Surrogate-model predictions

Within ML-estimated HSE06, one La atom in place of a host Ga atom next to Zn on the Ga sublattice in cubic GaAs is found to have a neutral complex dissociation energy of 0.16 eV.
Within surrogate r2SCAN, interstitial As in the 0 charge state in bulk 2H-WS2 is found to have an activation energy for migration of 0.78 eV.
Within surrogate HSE06, a single Ga atom replacing C and O occupying one C site on neighbouring sites in C in Fd-3m is found to have a binding energy evaluated at the valence band's top of 4.17 eV.
Within estimated HSE06, a Na atom occupying a W site next to interstitial Mn in bulk 2H-WSe2 (remark: shallow levels aren't counted) is found to have a -1/-2 charge-state transition energy above the VBM of 1.07 eV.